ML-r2SCAN gives amorphous Ga55Si30B15 oxide (remark: a learned potential made the glass) an εs of 7.23.
ML-r2SCAN gives AlGaLa2O6 (No. 12) (remark: without LO-TO splitting) a highest Γ-point phonon frequency of 747 cm⁻¹.
ML-r²SCAN+U and HSE06 predicts that TaFeMg2O6 (No. 1) has a static εr of 20.3.
ML-r2SCAN predicts that NaCa4LaMg2S8 (C2/m) has an ε∞ (r2SCAN) of 4.81.
ML-r²SCAN+rVV10 gives Pd2Si(0001) on top of HoTe(100) (remark: this method failed a lab check) an ideal work of separation of 1.88 J/m^2.
an ML model of the study of a defect (r²SCAN, against HSE06's band edges) gives F on Te's site in Mg3N6Te2 (C2/m) (remark: further charges may be stable) a defect formation enthalpy at mid-gap EF under the growth conditions most favourable to the defect of 3.96 eV.
ML-RPBE predicts that the (010) surface of TaNbW6 (Cmmm) has a RPBE ΔE_ads(*H) of -0.80 eV.
ML-r²SCAN with HSE06 band edges gives antisite Nb on the Mo sublattice in Mo2NbKSe6 (No. 189) (remark: further charges may be stable) a charge-state transition level (+/0) referenced to the VBM of 0.12 eV.
ML-r2SCAN predicts that RbAgGa2Si2O8 (R3) has a shear modulus G of 27.1 GPa.
ML-r2SCAN gives CuFe3Cr11S24 (No. 8) a plasma frequency of 0.78 eV.
ML-r²SCAN+rVV10 predicts that amorphous germanium-tellurium-sulfur (35 at.% Ge, 34 at.% Te and 31 at.% S) (remark: a learned potential made the glass) has a Young's modulus E of 21.6 GPa.
ML-PBEsol gives AuTaSe (Pnma) a B0 of 112 GPa.
ML-r2SCAN gives amorphous SiB1.857 (2.487 g/cm3) (remark: a learned potential made the glass) an εs of 21.1.
ML-r²SCAN+rVV10 gives CoFe9Ca2Si6 (No. 190) a shear modulus G of 75 GPa.
ML-r2SCAN predicts that TiSrTeO6 (No. 149) (T = 300 K) has a lattice thermal conductivity without isotope scattering of 6.0 W/(m K).
ML-r²SCAN+rVV10 with HSE06 band edges gives the interface between Tl(0001) and BaO-terminated cubic perovskite-structured BaTiO3(001) an n-SBH of 1.47 eV.
ML-r2SCAN predicts that Ag8NiCo2Be3La10 (No. 160) has an enthalpy of formation of -0.15 eV per atom.
ML-r2SCAN predicts that TlHfO5As (No. 4) has a static εr of 17.6.
ML-DD-RSH-CAM gives In on Y's site in YInGa2N4 (R-3m) (remark: further charges may be stable) a charge-state transition level (+/0) referenced to the VBM of 0.14 eV.
ML-r2SCAN gives TlCd2Si2Ag3S8 (No. 13) (remark: without LO-TO splitting) a highest Γ-point phonon frequency of 555 cm⁻¹.
ML-r²SCAN+rVV10 with HSE06 band edges gives N on As's site in K8As2Te (Immm) (in the growth that favours it most) (remark: further charges may be stable) a formation energy (EF = Eg/2) of 1.92 eV.
ML-r²SCAN and r²SCAN+rVV10 gives PuAcTeBr3Cl2 (No. 129) a static εr of 11.0.
an ML model of a dielectric-dependent hybrid + SOC gives β-Al0.75Ga1.25O3/β-In0.25Ga1.75O3 on β-AlIn0.25Ga0.75O3(010) (remark: this method failed a lab check) a band offset CBM(β-In0.25Ga1.75O3) − CBM(β-Al0.75Ga1.25O3) of -1.04 eV.
ML-HSE06 + SOC predicts that GaAs0.875P0.125/AlAs on In0.125Al0.875As(001) (remark: this method failed a lab check) has a band offset VBM(GaAs0.875P0.125) − VBM(AlAs) of 0.58 eV.
ML-r²SCAN+rVV10 gives Pt3TiSe8 (No. 166) (T = 300 K) a lattice thermal conductivity without isotope scattering of 19.3 W/(m K).
ML-r²SCAN+rVV10 gives ZnLuInTe3 (P21/m) a CBM effective mass of 0.45 m₀.
ML-r2SCAN gives the Si_Cs + Cs_Si antisite pair in AcCsSiO4 (No. 19) (charge: 0) a total energy change on exchanging the positions of two nearby atoms of 6.76 eV.
ML-HSE06 predicts that interstitial Li in Pd5Ba6O15 (No. 5) (remark: further charges may be stable) has a charge-state transition level (+/0) referenced to the VBM of 1.95 eV.
ML-HSE06 + SOC predicts that In0.3125Al0.3125Ga0.375P/ZnS0.625Se0.375 on Zn0.6875Cd0.3125S(001) (remark: this method failed a lab check) has a band offset CBM(ZnS0.625Se0.375) − CBM(In0.3125Al0.3125Ga0.375P) of 0.03 eV.
ML-r²SCAN+rVV10 gives BrF5 (Cmc21) an enthalpy of formation of -0.98 eV per atom.
ML-r²SCAN+rVV10 with HSE06 band edges gives the 1L ZrS2/IrTe2 interface (remark: this method failed a lab check) an n-SBH of 0.30 eV.
ML-HSE06 on a learned potential's paths predicts that W vacancy hopping in In3B7SbW2O22 (No. 8) (ion charge: 2, path: the easiest) has a diffusion barrier of 3.06 eV.